Output of a DFT surrogate for real and hypothetical materials

ML-r2SCAN meta-GGA predicts that the (110) surface of YNbC2 (Pnma) has a work function Φ of 3.35 eV.
ML-r2SCAN meta-GGA predicts that the (001) surface plane of TiV₂Cu (P4mm, No. 99) has a work function Φ of 4.25 eV.